Properties predicted by machine learning for possibly hypothetical materials (not simulated directly)

MnNiSnAsP (Pmm2, orthorhombic) | ML-r2SCAN | predicted E_gap 0.00 eV
α-W(110) covered by cubic TaIr3(111), fit 2 | ML-r2SCAN+rVV10 (remark: this method failed a lab check) | interface separation energy 6.32 J m⁻²
MgAl2Po4 (I-4, tetragonal), temperature: 300 | ML-r2SCAN | average LTC at room temperature excluding isotope scattering, from r2SCAN Boltzmann transport calculations 3.10 W m⁻¹ K⁻¹
Ag2BeSnS4 (I-4), N on Sn's site, in the growth that favours it most | ML-r2SCAN with HSE06 band edges (remark: further charges may be stable) | defect formation enthalpy with the Fermi energy at midgap 3.74 eV
SbCTe3(10-14) surface (R-3, rhombohedral), from the bulk band edges | ML-HSE06 | ionisation energy 4.80 eV
AgAu6(21-31) surface (R-3, rhombohedral) | ML-PBEsol | specific surface energy 1.09 J m⁻²
crystalline WIrN2/a-HfO2 | ML-r2SCAN (remark: a learned potential made the glass; this method failed a lab check) | effective workfunction Φ_eff 4.73 eV
Ti8Co4Sn3Mo6 (P4/mmm) | ML-r2SCAN | ΔHf -0.25 eV atom⁻¹
BaTiO3/La0.5Bi0.5Al0.25Sc0.75O3 grown on LaScO3(001) | an ML model of a dielectric-dependent hybrid + spin-orbit coupling (remark: this method failed a lab check) | valence-band edge of BaTiO3 above that of La0.5Bi0.5Al0.25Sc0.75O3 -0.47 eV
Sr4SnP4 (P42/nmc, tetragonal), at 300 K | ML-r2SCAN+rVV10 | lattice thermal conductivity κ_pure of isotopically pure material 2.97 W m⁻¹ K⁻¹
CdHgTe2 (Cm), Sc on Te's site, in the growth that favours it most | ML-r2SCAN+rVV10 with HSE06 band edges (remark: further charges may be stable) | defect formation enthalpy with the Fermi energy at midgap 2.61 eV
NdTmO2Te (I4mm, tetragonal) | ML-PBE0 | static k value 22.4